1. Hg0.3125Cd0.6875S/GaAs0.8125P0.1875 interface grown on GaAs(001): ML-HSE06+SOC (remark: this method failed a lab check) hole barrier from the first layer into the second -0.93 eV
2. AlP0.8125Sb0.1875/Al0.5625Ga0.4375As on AlAs0.6875P0.3125(001): ML-HSE06+SOC (remark: this method failed a lab check) hole barrier from the first layer into the second -0.18 eV
3. In0.5625Ga0.4375As0.625P0.375/In0.0625Al0.8125Ga0.125Sb interface grown on In0.25Al0.75Sb(001): ML-HSE06+SOC (remark: this method failed a lab check) hole barrier from the first layer into the second -0.02 eV
4. In0.3125Ga0.6875As0.375Sb0.625/Zn0.9375Cd0.0625Te interface grown on AlSb(110): ML-HSE06+SOC (remark: this method failed a lab check) hole barrier from the first layer into the second 0.62 eV
5. In0.875Al0.125As/In0.6875Ga0.3125As0.4375Sb0.5625 interface grown on InAs(001): ML-HSE06+SOC (remark: this method failed a lab check) hole barrier from the first layer into the second -0.53 eV
6. germanium/Si0.5Ge0.5 interface grown on Si0.875Ge0.125(110): ML-HSE06+SOC (remark: this method failed a lab check) hole barrier from the first layer into the second 0.56 eV
7. Hg0.5625Cd0.4375S0.75Se0.25/In0.5Ga0.5As0.9375P0.0625 on Hg0.1875Cd0.8125Se(110): ML-HSE06+SOC (remark: this method failed a lab check) hole barrier from the first layer into the second -0.71 eV
8. In0.6875Al0.125Ga0.1875As/In0.125Ga0.875Sb on InP(001): ML-HSE06+SOC (remark: this method failed a lab check) hole barrier from the first layer into the second -0.93 eV
9. AlAs0.8125Sb0.1875/In0.1875Al0.8125As0.75Sb0.25 interface grown on AlAs(001): ML-HSE06+SOC (remark: this method failed a lab check) hole barrier from the first layer into the second -0.26 eV
10. In0.1875Al0.6875Ga0.125As0.375P0.625/aluminum phosphide interface grown on GaAs0.125P0.875(001): ML-HSE06+SOC (remark: this method failed a lab check) hole barrier from the first layer into the second 0.58 eV
11. In0.875Al0.125P/In0.75Al0.1875Ga0.0625As on GaAs(110): ML-HSE06+SOC (remark: this method failed a lab check) hole barrier from the first layer into the second -0.57 eV
12. Hg0.125Mg0.875Se/In0.4375Al0.1875Ga0.375As on InAs(001): ML-HSE06+SOC (remark: this method failed a lab check) hole barrier from the first layer into the second -1.37 eV
13. GaAs0.1875P0.8125/In0.1875Al0.8125P on GaAs0.1875P0.8125(001): ML-HSE06+SOC (remark: this method failed a lab check) hole barrier from the first layer into the second 0.53 eV
14. InAs/In0.125Al0.625Ga0.25Sb on GaSb(001): ML-HSE06+SOC (remark: this method failed a lab check) hole barrier from the first layer into the second -0.40 eV
15. MgS0.4375Se0.375Te0.1875/Al0.125Ga0.875As0.5625Sb0.4375 on GaAs(110): ML-HSE06+SOC (remark: this method failed a lab check) hole barrier from the first layer into the second -1.87 eV
16. Hg0.6875Mg0.3125Se/In0.5Al0.5As interface grown on GaSb(001): ML-HSE06+SOC (remark: this method failed a lab check) hole barrier from the first layer into the second -0.40 eV
17. In0.25Al0.5Ga0.25As0.625Sb0.375/Al0.8125Ga0.1875As on GaAs(110): ML-HSE06+SOC (remark: this method failed a lab check) hole barrier from the first layer into the second 0.93 eV
18. Al0.5625Ga0.4375P/Al0.625Ga0.375P on In0.375Ga0.625As(001): ML-HSE06+SOC (remark: this method failed a lab check) hole barrier from the first layer into the second 0.03 eV
19. Hg0.3125Zn0.6875S0.1875Se0.8125/In0.75Al0.25As0.4375P0.5625 interface grown on InP(110): ML-HSE06+SOC (remark: this method failed a lab check) hole barrier from the first layer into the second -0.29 eV
20. InP/AlAs on In0.3125Ga0.6875As(110): ML-HSE06+SOC (remark: this method failed a lab check) hole barrier from the first layer into the second 0.12 eV
21. In0.25Ga0.75Sb/aluminum arsenide interface grown on GaSb(001): ML-HSE06+SOC (remark: this method failed a lab check) hole barrier from the first layer into the second 0.93 eV
22. In0.8125Ga0.1875As0.6875P0.3125/Hg0.125Cd0.875S0.6875Se0.3125 interface grown on In0.4375Ga0.5625As(001): ML-HSE06+SOC (remark: this method failed a lab check) hole barrier from the first layer into the second 0.92 eV
23. In0.1875Al0.8125As/In0.6875Al0.3125As interface grown on InAs0.9375P0.0625(110): ML-HSE06+SOC (remark: this method failed a lab check) hole barrier from the first layer into the second -0.09 eV
24. In0.0625Al0.9375P/gallium phosphide interface grown on Si(001): ML-HSE06+SOC (remark: this method failed a lab check) hole barrier from the first layer into the second -0.52 eV